Estimates, from a fitted model

Each compound, then its ML-estimated E_g [eV]
Co0.22Al1.78O3, 4.7
HgRbCl3, 3.4
BiNaMgTe3, 0.74
Ti2SO5, 2.4
Cs3Co0.75Be0.25Br5, 3.4
LiEu2GeO6, 3.0
K3Si(NO3)F6, 4.9
Ga6Se7, 2.1
Eu0.2Y0.8ScO3 (No. 62), 3.8
CdK4Sb2Cl12, 3.2
Co2Yb2K3AsSe8, 1.0
Al2Nb2SrO9, 4.1
Ta3Cs3Si4S17, 2.1
OPb2Se, 0.76
Ga1.7Cu0.95S2.05, 2.1
B6O5, 4.8
H2Mg0.1Hg0.9Se2 (No. 72), 2.1
SnSrBaS4, 2.8
TiLi0.4Ag1.6O3, 2.7
FeBi0.9Se3Cl0.1O9, 2.5
Pb0.93Ge0.07Se, 0.23
CuDyO3, 1.4
Ce0.2In0.8SbSe3 (No. 62), 1.1
NaYbTe2, 1.5
Cu0.17Ag0.83I, 2.8
Pb0.6Ba0.4S, 1.8
Cs3Bi1.69Sb0.31Cl9, 3.0
Cd0.05In0.98Te0.02As0.95, 0.52
K4MgMo3O12, 4.2
KN0.25B4.75PbO9, 3.1
Cu2CdGe0.96Sn0.04Se4, 1.2
Tl3SeCl, 1.2